Surrogate-model predictions

Calculations on the +3 state of interstitial Lu in polar orthorhombic HfO2 with estimated r2SCAN yield an energy barrier for diffusion (excluding formation) of 2.47 eV.